Machine-learning estimates for materials that may not exist (not first-principles results)

ML-r2SCAN run on Co–Ta–Zr–B metallic glass (48 at.% Co, 22 at.% Ta, 12 at.% Zr and 18 at.% B) (remark: a learned potential made the glass; the modulus is about 15% above a fully relaxed glass's) finished: Young modulus = 168 GPa
ML-r2SCAN+rVV10 run on amorphous Hf68Al25Ta7 oxide (remark: a learned potential made the glass) finished: Young modulus = 150 GPa